{"compound": "PbCo(SeO4)2", "space_group": "C2/m, No. 12", "system": "T = 300 K", "method": "ML-r²SCAN+U", "lattice thermal conductivity without isotope scattering [W m-1 K-1]": 1.13}